Rough figures, taken from calculations and perturbed at random.

Method: approximate r2SCAN; property: upper bound on the migration barrier (in all three dimensions); structure: nitrogen hopping between interstitial positions in monoclinic ZrO2 (triply positive); value: about 1.93 eV.
The entry for sodium hopping between interstitial positions in ordered ferroelectric Hf0.5Zr0.5O2 (singly positive) records the approximate r2SCAN upper bound on the migration barrier (within the (0 1 0) plane) as about 2.77 eV.
For carbon hopping between interstitial positions in hexagonal BN (doubly negative), the upper bound on the migration barrier (in all three dimensions) expected from approximate r2SCAN is about 2.22 eV.
For silver hopping between interstitial positions in rutile TiO2 (singly positive), the approximate r2SCAN upper bound on the migration barrier (in all three dimensions) is about 1.3 eV.
For reference, the approximate r2SCAN upper bound on the migration barrier (in all three dimensions) for zinc hopping between interstitial positions in orthorhombic YF3 (doubly positive) is about 1.6 eV.
If approximate r2SCAN is used for arsenic hopping between interstitial positions in monoclinic ZrO2 (singly negative), the resulting upper bound on the migration barrier (in all three dimensions) is about 2.6 eV.
Evaluating the upper bound on the migration barrier (in all three dimensions) for titanium hopping between interstitial positions in ordered zinc-blende In0.5Ga0.5As (doubly positive, unpaired electrons: 2) with approximate r2SCAN gives 1.44 eV.
When Ni migration by the interstitial mechanism in GeO2 (P3121, α-quartz, charge +1, unpaired electrons: 1) is treated with approximate r2SCAN, the upper bound on the migration barrier (in all three dimensions) is about 1.1 eV.
The approximate r2SCAN value of the upper bound on the migration barrier (in all three dimensions) for boron hopping between interstitial positions in α-quartz SiO2 (triply positive) is about 1.76 eV.
Checked the approximate r2SCAN upper bound on the migration barrier (in all three dimensions) for Ti migration by the interstitial mechanism in La2O3 (P-3m1, hexagonal, charge +4) (remark: The lowest form's or the saddle's largest moves, in the smaller cell and then in HSE06, add up to over 0.8 Å, so HSE06's value is less sure) and got about 2.09 eV.
For reference, the approximate r2SCAN upper bound on the migration barrier (in all three dimensions) for tantalum hopping between interstitial positions in ordered zinc-blende In0.5Ga0.5As (doubly positive, unpaired electrons: 1) (remark: The search reached its limit of time before it had tried every likely hop, so a lower path is likelier than usual) is 1.5 eV.
The approximate r2SCAN data give the upper bound on the migration barrier (in all three dimensions) for W migration by the interstitial mechanism in GaN (P63mc, wurtzite, charge +2, unpaired electrons: 2) as about 1.09 eV.
Result for germanium hopping between interstitial positions in ordered zinc-blende In0.5Ga0.5As (doubly positive), approximate r2SCAN level, upper bound on the migration barrier (in all three dimensions): about 1.19 eV.
This section concerns the silver–vacancy pair moving on the titanium sublattice in C54 TiSi2, whose upper bound on the migration barrier (in all three dimensions) in approximate r2SCAN is 5.00 eV.
For arsenic hopping between interstitial positions in ordered ferroelectric Hf0.5Zr0.5O2 (singly negative), the upper bound on the migration barrier (in all three dimensions) expected from approximate r2SCAN is about 2.51 eV.
With approximate r2SCAN, the upper bound on the migration barrier (in all three dimensions) for In migration by the interstitial mechanism in Al2O3 (C2/m, θ-phase, charge +1) is 3.02 eV.
